At the ML-r2SCAN+rVV10 level, the (11-20) surface of Rb2BrF5 [R-3m] shows an E_surf of 0.2 J/m^2. According to ML-DFT (r2SCAN), Sr2Rh3IrAs4 [P-4m2, No. 115] has a predicted band gap Eg of 0.0 eV. According to ML-r2SCAN+rVV10 with HSE06 band edges, yttrium incorporated on the strontium sublattice (Y(Sr)) in Sr2CaP2 [Ibam, No. 72] (in the growth that favours it most) (remark: further charges may be stable) has a defect formation enthalpy with the Fermi energy at midgap of 0.5 eV. At the ML-r2SCAN with HSE06's shift level, amorphous Co79Sr21 oxide (remark: a learned potential made the glass; this method failed a lab check) shows a predicted Tauc bandgap Eg of 3.7 eV. At the ML-DFT (r2SCAN) level, Ca3MgSn2O8 [C2/c, No. 15] shows a bulk elastic modulus of 119 GPa. According to an ML model of a learned potential, non-crystalline La0.41Al0.27Si0.19Sc0.13O1.595 has a mass density of 4.6 g/cc. At the ML-DFT (r2SCAN) level, YAlAs2 [I-42d, No. 122] (remark: without LO-TO splitting) shows a top zone-centre optical mode of 347 cm⁻¹. At the ML-r2SCAN+rVV10 level, nickel oxide (100) (Fm-3m) with an aluminum(111) (Fm-3m) overlayer (remark: this method failed a lab check) shows a work of separation (WoS) of 1.7 J/m^2.